ML estimates for real and hypothetical materials

ML-r2SCAN shifted to the HSE06 gap+SOC run on LaYO2Cl2 (P4mm) finished: E_onset (direct absorption, α = 1/μm) = 6.16 eV